All values below are estimates from a machine-learned model of what the named method would give, not calculations or measurements. Some random noise has been added.

If ML-r2SCAN is used for the La(001)-on-Hf-ended orthorhombic perovskite-type SrHfO3(101) interface carrying 0.56 ML of F (remark: not checked against measurements), the resulting work of separation is 1.5 J/m².
Note on Al at an interstitial site with Sn on a host lattice site as its nearest neighbour in Si: binding energy (separated minus paired, all defects neutral) with ML-HSE06 is about 0.2 eV.
Going by ML-HSE06, the pairwise binding energy for Cl substituting for O as a nearest neighbour of W at a site normally held by Zr in ZrO2 (P21/c) (remark: all defects neutral) should be 3.2 eV.
In the case of a substitutional Te atom where In (body-centred tetragonal) meets Ge(001) (remark: an idealized interface), the segregation energy (negative when the best interface site is more stable than a site inside the semiconductor) from ML-r2SCAN is -2.63 eV.
